ML-HSE06 gives SrAl$_{2}$Se$_{4}$ (Fmm2) a predicted VBM–CBM gap of 3.94 eV. ML-HSE06 predicts that SrYCuSe$_{2}$S (Cmcm) has a predicted VBM–CBM gap of 1.95 eV. ML-HSE06 gives Sr4CAsS2 (I4/mmm) a predicted VBM–CBM gap of 1.30 eV. ML-HSE06 predicts that Ga$_{2}$Co$_{2}$Sb$_{2}$RhW (P222) has a predicted VBM–CBM gap of 0.00 eV. ML-HSE06 predicts that Sr$_{7}$MgHgAs$_{6}$ (Pm) has a predicted VBM–CBM gap of 1.21 eV. ML-HSE06+D3 gives ZnGa2SnP4 (Pc) a predicted VBM–CBM gap of 1.90 eV. ML-HSE06 predicts that Sr$_{6}$Ge$_{2}$AsF (Fm-3m) has a predicted VBM–CBM gap of 0.55 eV. ML-HSE06 predicts that Be15VS16 (R3m) has a predicted VBM–CBM gap of 2.24 eV.